Estimates from a network trained on simulations for real and hypothetical materials.

In0.1875Ga0.8125As0.3125P0.6875/Cd0.25Mg0.75S on ZnSe(110) was studied in ML-HSE06+SOC (remark: this method failed a lab check), where its VBO (In0.1875Ga0.8125As0.3125P0.6875 relative to Cd0.25Mg0.75S) equals 2.0 eV.

Within ML-HSE06+SOC, In0.625Ga0.375As/Al0.5Ga0.5As0.25Sb0.75 on GaSb(001) (remark: this method failed a lab check) is found to have a VBO (In0.625Ga0.375As relative to Al0.5Ga0.5As0.25Sb0.75) of -0.2 eV.

Within ML-HSE06+SOC, In0.25Al0.75As0.625Sb0.375/InAs0.9375P0.0625 on InP(001) (remark: this method failed a lab check) is found to have a VBO (In0.25Al0.75As0.625Sb0.375 relative to InAs0.9375P0.0625) of 0.0 eV.

Within ML-HSE06+SOC, In0.1875Ga0.8125As0.6875Sb0.3125/In0.125Al0.1875Ga0.6875Sb on GaSb(001) (remark: this method failed a lab check) is found to have a VBO (In0.1875Ga0.8125As0.6875Sb0.3125 relative to In0.125Al0.1875Ga0.6875Sb) of -0.1 eV.

Within ML-HSE06+SOC, Al0.5Ga0.5As0.125P0.875/Al0.0625In0.9375As0.6875P0.3125 on GaAs(110) (remark: this method failed a lab check) is found to have a VBO (Al0.5Ga0.5As0.125P0.875 relative to Al0.0625In0.9375As0.6875P0.3125) of -0.7 eV.

Within ML-HSE06+SOC, InAs0.875Sb0.125/Al0.125Ga0.875As0.1875Sb0.8125 on InP(001) (remark: this method failed a lab check) is found to have a VBO (InAs0.875Sb0.125 relative to Al0.125Ga0.875As0.1875Sb0.8125) of -0.3 eV.

Within ML-HSE06+SOC, InAs0.5P0.5/GaAs0.5625Sb0.4375 on InP(110) (remark: this method failed a lab check) is found to have a VBO (InAs0.5P0.5 relative to GaAs0.5625Sb0.4375) of -0.5 eV.

Within ML-HSE06+SOC, Al0.5625Ga0.4375Sb/magnesium telluride on Al0.0625Ga0.9375Sb(001) (remark: this method failed a lab check) is found to have a VBO (Al0.5625Ga0.4375Sb relative to MgTe) of 1.3 eV.

Within ML-HSE06+SOC, In0.5Ga0.5As/Al0.75Ga0.25As0.375Sb0.625 on AlAs(001) (remark: this method failed a lab check) is found to have a VBO (In0.5Ga0.5As relative to Al0.75Ga0.25As0.375Sb0.625) of -0.3 eV.

In0.1875Al0.0625Ga0.75As/In0.1875Ga0.8125P on Al0.1875Ga0.8125As(001) was studied in ML-HSE06+SOC (remark: this method failed a lab check), where its VBO (In0.1875Al0.0625Ga0.75As relative to In0.1875Ga0.8125P) equals 0.4 eV.

AlAs0.5Sb0.5/Al0.75Ga0.25As0.1875Sb0.8125 on In0.5Al0.5As(110) was studied in ML-HSE06+SOC (remark: this method failed a lab check), where its VBO (AlAs0.5Sb0.5 relative to Al0.75Ga0.25As0.1875Sb0.8125) equals -0.5 eV.

Within ML-HSE06+SOC, Hg0.6875Zn0.3125Se0.0625Te0.9375/Hg0.5Cd0.375Mg0.125S0.5625Te0.4375 on GaAs(001) (remark: this method failed a lab check) is found to have a VBO (Hg0.6875Zn0.3125Se0.0625Te0.9375 relative to Hg0.5Cd0.375Mg0.125S0.5625Te0.4375) of 0.7 eV.

Al0.3125Ga0.6875As/Al0.0625Ga0.9375As on GaAs0.1875P0.8125(110) was studied in ML-HSE06+SOC (remark: this method failed a lab check), where its VBO (Al0.3125Ga0.6875As relative to Al0.0625Ga0.9375As) equals -0.1 eV.

germanium/Al0.4375Ga0.5625As0.8125Sb0.1875 on Ge(110) was studied in ML-HSE06+SOC (remark: this method failed a lab check), where its VBO (Ge relative to Al0.4375Ga0.5625As0.8125Sb0.1875) equals 0.5 eV.

Si0.375Ge0.625/gallium arsenide on GaAs(001) was studied in ML-HSE06+SOC (remark: this method failed a lab check), where its VBO (Si0.375Ge0.625 relative to GaAs) equals 0.3 eV.

aluminum antimonide/In0.375Al0.625As on InAs(001) was studied in ML-HSE06+SOC (remark: this method failed a lab check), where its VBO (AlSb relative to In0.375Al0.625As) equals 0.4 eV.

Within ML-HSE06+SOC, In0.1875Al0.125Ga0.6875N/Mg0.375Zn0.625O on Cd0.1875Zn0.8125O(0001) (remark: this method failed a lab check) is found to have a VBO (In0.1875Al0.125Ga0.6875N relative to Mg0.375Zn0.625O) of 0.3 eV.

Zn0.4375Mg0.5625Se0.3125Te0.6875/In0.25Ga0.75As0.5Sb0.5 on InP(001) was studied in ML-HSE06+SOC (remark: this method failed a lab check), where its VBO (Zn0.4375Mg0.5625Se0.3125Te0.6875 relative to In0.25Ga0.75As0.5Sb0.5) equals -1.0 eV.

Within ML-HSE06+SOC, AlAs0.9375Sb0.0625/Al0.125Ga0.875As0.9375P0.0625 on AlAs(001) (remark: this method failed a lab check) is found to have a VBO (AlAs0.9375Sb0.0625 relative to Al0.125Ga0.875As0.9375P0.0625) of -0.3 eV.

indium arsenide/AlAs0.1875P0.0625Sb0.75 on GaAs0.0625Sb0.9375(001) was studied in ML-HSE06+SOC (remark: this method failed a lab check), where its VBO (InAs relative to AlAs0.1875P0.0625Sb0.75) equals -0.1 eV.

Within ML-HSE06+SOC, CdS0.0625Se0.9375/Cd0.375Mg0.625S0.375Te0.625 on CdTe(001) (remark: this method failed a lab check) is found to have a VBO (CdS0.0625Se0.9375 relative to Cd0.375Mg0.625S0.375Te0.625) of -0.1 eV.

In0.0625Ga0.9375As0.6875P0.3125/indium arsenide on GaP(001) was studied in ML-HSE06+SOC (remark: this method failed a lab check), where its VBO (In0.0625Ga0.9375As0.6875P0.3125 relative to InAs) equals -0.5 eV.

GaAs0.375Sb0.625/Al0.125Ga0.875As0.1875Sb0.8125 on GaAs0.6875Sb0.3125(001) was studied in ML-HSE06+SOC (remark: this method failed a lab check), where its VBO (GaAs0.375Sb0.625 relative to Al0.125Ga0.875As0.1875Sb0.8125) equals -0.1 eV.

Al0.125Ga0.875As0.8125P0.1875/Hg0.1875Cd0.8125S0.875Se0.125 on InP(001) was studied in ML-HSE06+SOC (remark: this method failed a lab check), where its VBO (Al0.125Ga0.875As0.8125P0.1875 relative to Hg0.1875Cd0.8125S0.875Se0.125) equals 1.1 eV.

Si0.125Ge0.75Sn0.125/silicon on Ge(110) was studied in ML-HSE06+SOC (remark: this method failed a lab check), where its VBO (Si0.125Ge0.75Sn0.125 relative to Si) equals 0.7 eV.

In0.25Ga0.75As0.3125P0.6875/Al0.25Ga0.75As0.375Sb0.625 on InP(001) was studied in ML-HSE06+SOC (remark: this method failed a lab check), where its VBO (In0.25Ga0.75As0.3125P0.6875 relative to Al0.25Ga0.75As0.375Sb0.625) equals -0.5 eV.

In0.5625Al0.4375As0.125P0.875/MgS0.625Te0.375 on InP(001) was studied in ML-HSE06+SOC (remark: this method failed a lab check), where its VBO (In0.5625Al0.4375As0.125P0.875 relative to MgS0.625Te0.375) equals 0.4 eV.

Within ML-HSE06+SOC, zinc oxide/Al0.0625Ga0.9375N on In0.125Ga0.875N(0001) (remark: this method failed a lab check) is found to have a VBO (ZnO relative to Al0.0625Ga0.9375N) of 0.1 eV.

In0.3125Ga0.6875As0.3125Sb0.6875/In0.125Al0.875As on InAs(001) was studied in ML-HSE06+SOC (remark: this method failed a lab check), where its VBO (In0.3125Ga0.6875As0.3125Sb0.6875 relative to In0.125Al0.875As) equals 0.7 eV.

Within ML-HSE06+SOC, AlSb/Hg0.3125Zn0.125Cd0.375Mg0.1875Se on GaSb(110) (remark: this method failed a lab check) is found to have a VBO (AlSb relative to Hg0.3125Zn0.125Cd0.375Mg0.1875Se) of 1.1 eV.

In0.9375Al0.0625As/In0.125Ga0.875As0.8125P0.1875 on InP(110) was studied in ML-HSE06+SOC (remark: this method failed a lab check), where its VBO (In0.9375Al0.0625As relative to In0.125Ga0.875As0.8125P0.1875) equals 0.1 eV.

Within ML-HSE06+SOC, indium arsenide/InP0.6875Sb0.3125 on GaSb(001) (remark: this method failed a lab check) is found to have a VBO (InAs relative to InP0.6875Sb0.3125) of -0.1 eV.